Estimates from a network trained on simulations for known or invented materials:

[ML-r²SCAN] barium chromium phosphide (BaCr2P2) (I4/mmm, #139): predicted band gap = 0.00 eV
[ML-r²SCAN+rVV10 with HSE06 band edges] TiN(001)/Y2SiO5(001) (X2 oxyorthosilicate structure): electron barrier = 2.25 eV